README: all listed values are machine-learned estimates of what the stated method would give and should not be cited as calculations or measurements. Some random noise has been added.

With exchange and correlation described by estimated r²SCAN, the dopant segregation energy (positive if the dopant prefers the semiconductor interior to every interface site) for substitutional Te on the Ge site at the Lu3Si5/Ge (111) interface (remark: an idealized interface) is -2.61 eV.
For the Zr2Si/Ge (111) heterointerface hosting a single F interstitial (remark: an idealized interface), the interfacial dopant segregation energy expected from estimated r²SCAN is -3.03 eV.
Evaluating the segregation energy (final minus initial energy as the dopant leaves the semiconductor interior for the best interface site) for Mo3Ge on Si (110) with a single Ge atom replacing Si at the interface (remark: an idealized interface) with estimated r²SCAN gives about 0.0 eV.
At the estimated r²SCAN level, the dopant segregation energy (positive if the dopant prefers the semiconductor interior to every interface site) for a single Mn interstitial where Ca (fcc) meets SiGe (110) (remark: an idealized interface) is -0.92 eV.
The estimated r²SCAN data give the best-site segregation energy (interface minus semiconductor interior) for the ZrGe/Ge (110) heterointerface hosting the Ta_i defect (remark: an idealized interface) as -3.88 eV.
Modelling the amorphous Sc0.9Si0.1O1.55/Ge (001) heterointerface hosting a single Sc interstitial (remark: an idealized interface; a learned potential made the glass) with estimated r²SCAN, one finds that the segregation energy (minimum dopant energy over interface sites minus its energy within the semiconductor) is about -6.4 eV.
Using estimated r²SCAN, we find that the energy of segregation (dopant at the optimal interface site minus dopant in the semiconductor) for P on the Si sublattice at the SiGe (110) face beneath a layer of Ba (remark: an idealized interface) is about -2.03 eV.
